Machine-learning estimates for possibly hypothetical materials (not calculations)

With ML-DFT (r2SCAN), we obtain for La3MgAg4 (P4/mmm) a universal anisotropy factor AU of 1.10.

With ML-r2SCAN+U, we obtain for triclinic GaCo2SbO6 (P-1) a universal anisotropy factor AU of 0.39.

With ML-r2SCAN+U, we obtain for monoclinic Na2MnZrO6 (P21/c) a universal anisotropy factor AU of 0.082.

Calculations on CuSiGeP4F (R3m) with ML-DFT (r2SCAN) yield a universal anisotropy factor AU of 2.46.

With ML-DFT (r2SCAN), we obtain for trigonal SrSnTeO6 (P-31c) a universal anisotropy factor AU of 0.99.

Calculations on tetragonal W2Ga5 (P4/mbm) with ML-DFT (r2SCAN) yield a universal anisotropy factor AU of 0.37.

Calculations on monoclinic Ti3Mn8Ir (C2/m) with ML-DFT (r2SCAN) yield a universal anisotropy factor AU of 0.109.

With ML-DFT (r2SCAN), we obtain for tetragonal SrCaZn (P4/mmm) a universal anisotropy factor AU of 0.197.

Calculations on tetragonal MgZrAu (P4/nmm) with ML-DFT (r2SCAN) yield a universal anisotropy factor AU of 0.93.

With ML-DFT (r2SCAN), we obtain for SrTb3Zn11GaCu4 (P4mm) a universal anisotropy factor AU of 0.58.

Calculations on tetragonal Ta4Nb4Ru (I4/mmm) with ML-DFT (r2SCAN) yield a universal anisotropy factor AU of 0.206.

With ML-r2SCAN+rVV10, we obtain for monoclinic Li4CaAg2Hg2Te6 (Cc) a universal anisotropy factor AU of 0.51.

With ML-DFT (r2SCAN), we obtain for orthorhombic Fe2NiSi3 (Cmmm) a universal anisotropy factor AU of 0.45.

With ML-DFT (r2SCAN), we obtain for orthorhombic Nb5Ni4Zn (Pmn21) a universal anisotropy factor AU of 0.82.

Calculations on orthorhombic Y5TaRu6 (Immm) with ML-DFT (r2SCAN) yield a universal anisotropy factor AU of 0.39.

With ML-DFT (r2SCAN), we obtain for tetragonal La2Pt3CuP4 (P-4m2) a universal anisotropy factor AU of 0.167.

Calculations on tetragonal InAgF4 (I4/mcm) with ML-DFT (r2SCAN) yield a universal anisotropy factor AU of 0.45.

Calculations on monoclinic Rb4Fe16GeTe19 (C2) with ML-r2SCAN+rVV10 yield a universal anisotropy factor AU of 0.70.

Calculations on cubic Zr2MoPd (Fm-3m) with ML-DFT (r2SCAN) yield a universal anisotropy factor AU of 0.245.

Calculations on CaY2FeO6 (C2/m) with ML-r2SCAN+U yield a universal anisotropy factor AU of 1.20.

With ML-DFT (r2SCAN), we obtain for monoclinic Hf4GaNi3Pd6 (C2/m) a universal anisotropy factor AU of 0.71.

Calculations on rhombohedral YMgMn2W2O10 (R3m) with ML-DFT (r2SCAN) yield a universal anisotropy factor AU of 0.264.

With ML-DFT (r2SCAN), we obtain for cubic Nb3Cu5 (Im-3m) a universal anisotropy factor AU of 1.84.

Calculations on trigonal LiTiIr2 (P-3m1) with ML-DFT (r2SCAN) yield a universal anisotropy factor AU of 0.63.